Estimates, from a fitted model

# ML-estimated volume per atom [Å³]; ML-estimated thermal conductivity [W m⁻¹ K⁻¹]; ML-estimated bulk modulus [GPa]
CrO6PPd: 12.6 6.6 47.9
CrNa5O2Sr (space group P4/mmm, no. 123): 24 6.2 24.3
Nb2O10Sr2Te: 14.0 1.79 97
AgC6ClF6O4: 14.0 1.35 10.8
Mg0.04Ag3.96O7: 12.3 9.4 92
AsO8PSc2: 11.0 7.8 174
Ti4SeBr4: 23 1.38 32.0
CuF2K2O4S: 15.0 1.67 30.3
Li4S3Tl2: 20 1.30 25.5
Cs2Zn3H2Se3O12F4: 15.1 1.03 28.5
AlRhSc: 16.8 20.6 125
Cl7HNbRb3S: 28 0.458 13.5
Ca2ErO6Ta (space group P2_1/c, no. 14): 13.0 2.50 153
CEu2GeN2O4: 13.2 5.1 98
As5Ca: 24 1.85 35.9
Ca2PdO3: 13.2 5.5 120
Br10OTa2W4 (space group P-1, no. 2): 26 0.99 22.4
Na2Nb2O13Rb2Sm4: 15.5 1.29 84
Ge2LaNb: 21 5.7 104
Au2BeCl8: 26 1.23 11.0
KMo4Nd2O16Tl: 14.9 1.93 77
Mo1.5Ta3.5Si3: 15.2 15.0 226
Br3Cl4ErFeLi: 26 1.18 20.3
BrH6N3O5Sb4: 13.5 1.07 25.2